Compound; Method; Remark; Result
amorphous Sr25Ga18.2Mg2.3O54.5; ML-r2SCAN; a learned potential made the glass; formation energy per atom -2.71 eV atom⁻¹
amorphous Si20.2Mg11.1Al6.9O61.8; ML-r2SCAN+rVV10; a learned potential made the glass; formation energy per atom -3.02 eV atom⁻¹
amorphous InTeSe (atomic ratio In:Te:Se = 40:45:15); ML-r2SCAN+rVV10; a learned potential made the glass; modulus of elasticity in tension 28.5 GPa
InP/In0.125Al0.3125Ga0.5625As0.5625Sb0.4375 on InP(001); ML-HSE06 + spin-orbit coupling; this method failed a lab check; valence band discontinuity ΔEv (positive if higher in InP) -0.69 eV